According to ML-r2SCAN with HSE06 band edges, the Ga2AsSb(001)–PdBi2 interface (remark: this method failed a lab check) has a Schottky barrier to the conduction band of 0.2 eV.